Machine-learning estimates, not calculations

surrogate HSE06 run on diamond, complex of interstitial F and As occupying one C site at nearest-neighbour separation finished: complex binding energy with E_F at the conduction band's bottom = 0.68 eV
surrogate HSE06 run on hexagonal La2O3, extra, interstitial Ni atom beside Te replacing an O atom finished: binding energy (positive if they attract) (Fermi level at the conduction band's bottom) = 0.62 eV
ML-HSE06 run on zinc-blende GaAs, strontium at a gallium site beside copper in place of one gallium atom (remark: shallow levels aren't counted) finished: ε(0/-1) above the valence band maximum = 0.26 eV
estimated HSE06 run on α-Al2O3, Ta at a site normally held by Al and one Cr atom in an interstitial position side by side (remark: shallow levels aren't counted) finished: ε(-1/-2) − E_V = 7.33 eV